Machine-learned estimates follow: all values approximate what the named method would give, and none is a calculation or measurement. Some random noise has been added.

Checked the ML-DFT (r2SCAN) dopant segregation energy (best interface site relative to the semiconductor interior, negative if the interface is preferred) for a substitutional antimony atom at the Zr₅Ge₃/germanium (110) interface (remark: an idealized interface) and got -0.99 eV.
In ML-hybrid DFT (HSE06), the Eb (neutral defects, energy released on pairing) associated with vanadium on Zn's site next to interstitial B in ZnTe (F-43m) is about 2.33 eV.
Applied to O on Si's site next to interstitial Zn in diamond cubic Si (Fd-3m), ML-hybrid DFT (HSE06) gives the binding energy (positive if they attract) (between neutral defects) as about 3.0 eV.
This section concerns a layer of copper (111) on a substrate of lithium fluoride (110) (rock salt structure) with a sheet density of 1.3e15 oxygen atoms per cm² sandwiched between them (remark: this method failed a lab check: a work of adhesion's change between two substrates), whose relaxed separation energy per unit area in ML-r2SCAN+rVV10 is about 0.9 J m⁻².
Modelling lead (001) deposited over a sheet density of 2.4e14 oxygen atoms per cm² on lithium niobate (112̄0) (lithium niobate structure) (remark: this method failed a lab check: a work of adhesion's change between two substrates) with ML-r2SCAN+rVV10, one finds that the relaxed separation energy per unit area is 0.9 J m⁻².
The ML-DFT (r2SCAN) data give the interfacial segregation energy (energy at the preferred interface site, taking the semiconductor interior as zero) for a single copper interstitial at the boundary between SiGe (001) and a film of calcium monosilicide (remark: an idealized interface) as about -1.2 eV.
The ML-r2SCAN+rVV10 number for the relaxed separation work of iron (110) on ruthenium monosilicide (110) (caesium chloride structure) with chlorine at a coverage of 1/3 ML where the two meet (remark: this method has passed no lab check, and failed one on pairs that react) is 0.4 J m⁻².
Going by ML-DFT (r2SCAN), the solute segregation energy (energy with the dopant at its preferred interface site less that with it in the semiconductor) for a substitutional beryllium atom at the interface of lutetium monosilicide on SiGe (001) (remark: an idealized interface) should be about -1.7 eV.
The ML-DFT (r2SCAN) prediction for the segregation energy (final minus initial energy as the dopant leaves the semiconductor interior for the best interface site) of a substitutional carbon atom in the interfacial region of barium/SiGe (110) (remark: an idealized interface) is -0.6 eV.
